Machine-learning estimates for materials that may not exist (not first-principles results):

At the ML-r2SCAN level, the platinum–silicon anti-site defect pair in Pt₂Si (space group Pnma) (charge: 0) shows an energy to exchange two nearby atoms of 2.77 eV. According to ML-r2SCAN, Hf₁₂Sc₆Cu₃Au₁₁ (space group C2) has a bulk modulus of 129 GPa. According to ML-PBEsol, Ba₄InSb₃Se₈ (space group P6̄m2) has a bulk modulus of 37.7 GPa. At the ML-r2SCAN+rVV10 level, CsGa₅Se₈ (space group Cm) (at 300 K) shows an isotopically pure lattice thermal conductivity of 1.43 W/(m K).